# Predictions of a model fitted to DFT for materials that may not exist

Crystal & Theory & Remark & Result \\
\hline
glassy WO$_3$–TiO$_2$–SiO$_2$ (68 mol% WO$_3$, 27 mol% TiO$_2$, 5 mol% SiO$_2$) & ML-r2SCAN+rVV10 & a learned potential made the glass & energy of formation ΔE$_{f}$ -2.49 eV per atom \\
NiAl (110)/Ba$_{2}$BiSbO$_{6}$ (01$\bar{1}$2) interface & ML-r2SCAN+rVV10 & this method failed a lab check & interfacial work of separation 1.12 J/m^2 \\